Estimates for ideal, clean interfaces

According to surrogate r²SCAN+rVV10, P6$_3$/mmc Pr (0001) on a Fm$\bar{3}$m Cs$_2$TeBr$_6$ (111) substrate (remark: this method failed a lab check: work of separation) has a work of separation per unit area of 1.6 J m-2.

At the surrogate r²SCAN+rVV10 level, R$\bar{3}$c LaCuO$_3$ (11$\bar{2}$0) on a Pm$\bar{3}$m SrTiO$_3$ (110) substrate (remark: this method failed a lab check: work of separation) shows a work of separation per unit area of 3 J m-2.

According to surrogate r²SCAN+rVV10, Cmcm TaB (010) on a Cmcm CaTi$_2$O$_4$ (021) substrate has a work of separation per unit area of 3.9 J m-2.

At the surrogate r²SCAN+rVV10 level, Rh(001) on TaN-ended TaN(11−21) (ε-TaN structure) (remark: this method has passed no lab check, and failed one on pairs that react) shows an interface separation energy of 4.3 J m-2.

According to surrogate r²SCAN+rVV10, P$\bar{6}$2m TaN (10$\bar{1}$1) on a Fd$\bar{3}$m HfMo$_2$ (100) substrate has a work of separation per unit area of 4.4 J m-2.

According to surrogate r²SCAN+rVV10, P6$_3$/mmc Sr (0001) on a P6/mmm TaB$_2$ (10$\bar{1}$1) substrate has a work of separation per unit area of 1.8 J m-2.

At the surrogate r²SCAN+rVV10 level, P2$_1$3 PtAl (111) on a P6$_3$/mmc AuSn (0001) substrate shows a work of separation per unit area of 2.5 J m-2.

At the surrogate r²SCAN+rVV10 level, YSi (010) with a Ga (010) overlayer (remark: this method has passed no lab check, and failed one on pairs that react) shows an interface separation energy of 1.9 J m-2.